Estimated by a model fitted to DFT

| compound | theory | interfacial work of separation [J/m^2] |
|---|---|---|
| LaP(100)/BaBiO$_3$(111) | estimated r2SCAN+rVV10 | 1.6 |
| P-3m1 CaMg2As2(10-11) on P21/c Ba3P14(010) | estimated r2SCAN+rVV10 | 0.4 |